Estimated by a model fitted to DFT

With ML-r²SCAN+rVV10, we obtain for Yb(111) [Fm-3m] on top of SrSn(001) [Cmcm] a separation work of 1.3 J/m².

Calculations on Ta3B2(111) [P4/mbm] on top of ScAl3(110) [Pm-3m] with ML-r²SCAN+rVV10 yield a separation work of 3.5 J/m².

With ML-r²SCAN+rVV10, we obtain for P-3m1 SiTe2(10-10) on P-3m1 La2O3(0001) (remark: this method failed a lab check: work of separation) a separation work of 0.3 J/m².

Calculations on P-31m Ta2N(11-2-1) on Pmmn RuB2(001) with ML-r²SCAN+rVV10 yield a separation work of 4.7 J/m².

Calculations on TaN(100) [Fm-3m] on top of BaTiO3(100) [Amm2] with ML-r²SCAN+rVV10 (remark: this method failed a lab check: work of separation) yield a separation work of 2.1 J/m².

Calculations on the interface between Cu(001) and Mo-terminated rhombohedral MoB2-structured MoB2(0001) with ML-r²SCAN+rVV10 (remark: this method has passed no lab check, and failed one on pairs that react) yield an ideal work of separation (W_sep) of 4.2 J/m².

Calculations on Ag2SO4(011) [Fddd] on top of CuBr(110) [F-43m] with ML-r²SCAN+rVV10 yield a separation work of 0.6 J/m².

With ML-r²SCAN+rVV10, we obtain for R-3 CaSnO3(10-14) on F-43m YNiBi(110) a separation work of 1.4 J/m².

Calculations on R-3m RbErS2(10-14) on Fm-3m NaBr(110) with ML-r²SCAN+rVV10 yield a separation work of 0.4 J/m².

Calculations on TaN(10-11) [P-62m] on top of LaFeO3(100) [Pnma] with ML-r²SCAN+rVV10 (remark: this method failed a lab check: work of separation) yield a separation work of 2.5 J/m².

With ML-r²SCAN+rVV10, we obtain for CdZnTe2(100) [P-4m2] [zincblende (110)] on top of CaBr2(110) [Pnnm] a separation work of 0.2 J/m².

Calculations on SrO(100) [Fm-3m] on top of HfSe3(001) [P2_1/m] with ML-r²SCAN+rVV10 yield a separation work of 0.4 J/m².

Calculations on ZrO2(101) [P4_2/nmc] on top of PbSe(100) [Fm-3m] with ML-r²SCAN+rVV10 yield a separation work of 0.5 J/m².

With ML-r²SCAN+rVV10, we obtain for LaSn3(100) [Pm-3m] on top of AlF3(01-12) [R-3c] (remark: this method failed a lab check: work of separation) a separation work of 0.8 J/m².

With ML-r²SCAN+rVV10, we obtain for HgIn(01-12) [R-3m] on top of Mg2SiO4(100) [Pnma] (remark: this method failed a lab check: work of separation) a separation work of 0.7 J/m².

With ML-r²SCAN+rVV10, we obtain for P4/mmm K2PdCl4(001) on P42/mcm AgTaF6(001) a separation work of 0.7 J/m².

Calculations on Ta(110) [Im-3m] on top of YN(100) [Fm-3m] with ML-r²SCAN+rVV10 (remark: this method failed a lab check: work of separation) yield a separation work of 2.4 J/m².

Calculations on P21/c Co2Al9(001) on Im-3m Mo(100) with ML-r²SCAN+rVV10 yield a separation work of 4.9 J/m².

Calculations on P63/mmc Be(10-11) on Cmcm NbB(001) with ML-r²SCAN+rVV10 yield a separation work of 3.8 J/m².

Calculations on Dy(10-10) [P6_3/mmc] on top of Co2FeAl(110) [Fm-3m] with ML-r²SCAN+rVV10 yield a separation work of 3.1 J/m².

Calculations on the interface between Zn(0001) and B-terminated aluminium diboride-structured YB2(0001) with ML-r²SCAN+rVV10 (remark: this method has passed no lab check, and failed one on pairs that react) yield an ideal work of separation (W_sep) of 2.7 J/m².

With ML-r²SCAN+rVV10, we obtain for Pnnm CuSe2(010) on P-3m1 PtS2(0001) (remark: this method failed a lab check: work of separation) a separation work of 0.3 J/m².

With ML-r²SCAN+rVV10, we obtain for YP(100) [Fm-3m] on top of HfIr3(110) [Pm-3m] a separation work of 3.4 J/m².

With ML-r²SCAN+rVV10, we obtain for Im-3m Li(100) on P6/mmm LaZn5(11-21) a separation work of 1.7 J/m².